compound & space group & case & functional & remark & result \\
\hline
Mg8RhV3O16 & P-1 & - & ML-r2SCAN+U & - & formation energy from the elements -2.67 eV/atom \\
PdAs2 on AlGaN2(10-10) & - & - & ML-r2SCAN with HSE06 band edges & this method failed a lab check & electron Schottky barrier 1.99 eV \\
SnMnAg2Te4 & I-42m & - & ML-r2SCAN+rVV10 & - & me* 0.161 m_0 \\
Zn2AgCu2 & C2/m & - & ML-r²SCAN & - & predicted E_gap 0.00 eV \\
Ag9Ni12Fe6Ca13 & P-3m1 & - & ML-r²SCAN & - & predicted E_gap 0.00 eV \\
Cmcm YGe(010) on top of I4/mmm HfH2(101) & - & - & ML-r2SCAN+rVV10 & this method failed a lab check & ideal work of separation (W_sep) 1.79 J m-2 \\
SiTeS & P21/c & chlorine on the sulfur site & an ML model of the study of a defect (r2SCAN+rVV10, against HSE06's band edges, with one trapped carrier's self-interaction removed) & further charges may be stable & E_form (mid-gap Fermi level, growth conditions favoring the defect) 1.32 eV \\
P4/mmm TiAlN2(001) [rock salt (100)]/P-3m1 MgBe2N2(0001), lattice match 3 & - & - & ML-r2SCAN+rVV10 with HSE06 band edges & this method failed a lab check & electron Schottky barrier 1.97 eV \\
MnI2O6 & P21 & - & ML-r2SCAN and HSE06 & - & optical dielectric constant 3.69 \\
glassy Ge60Se24Te16 & - & - & ML-r2SCAN with HSE06's shift & a learned potential made the glass; this method failed a lab check & predicted Tauc gap 0.44 eV \\
Fe3MoCa2 & R-3m & - & ML-r²SCAN & - & formation energy from the elements 0.26 eV/atom \\
Pr3Sb5O12 & I4 & - & ML-r²SCAN & - & me* 1.82 m_0 \\
(10-11) ScMnMgO4 surface & R3m & from the bulk band edges & ML-HSE06 & - & ionization potential 4.91 eV \\
Ti2Ba7C3O17 & I4/mcm & - & ML-evGW0 & - & predicted E_gap 5.56 eV \\
ordered Ga0.75Al0.25Sb & P-43m & oxygen on the antimony site, defect formation energy minimized over growth conditions & ML-r2SCAN+rVV10 with HSE06 band edges & further charges may be stable & E_form (EF at midgap) 3.88 eV \\
VAg2LiSe4 & P-42m & - & ML-HSE06 & - & predicted E_gap 1.57 eV \\
Zn4RhNi & C2/m & - & ML-r²SCAN & - & formation energy from the elements -0.29 eV/atom \\
Al2FeNaO5 & P-1 & - & ML-r²SCAN & - & bulk modulus K 143 GPa \\
Sc7NbFe4Cu4O24 & P-1 & - & ML-r2SCAN+U & - & formation energy from the elements -2.52 eV/atom \\
Cmce Ga(001) on top of Pm-3m Sc3InN(110) & - & - & ML-r2SCAN+rVV10 & this method failed a lab check & ideal work of separation (W_sep) 2.38 J m-2 \\
Y6Al2PC & Fm-3m & - & ML-r²SCAN & - & modulus of elasticity in shear 58 GPa \\
CaSc4Au5 & P4/mmm & neutral Au vacancy, Au-rich & ML-r²SCAN & - & defect formation enthalpy ΔHf 1.86 eV \\
RbZr2(N3)5 & P42/nmc & - & ML-r²SCAN & without LO-TO splitting & maximum zone-center phonon frequency (no LO-TO splitting) 2355 cm⁻¹ \\
interface between CuZn(110) and Sr-terminated SrHfO3(101) (orthorhombic perovskite structure) & - & - & ML-r2SCAN+rVV10 with HSE06 band edges & - & electron Schottky barrier 2.57 eV \\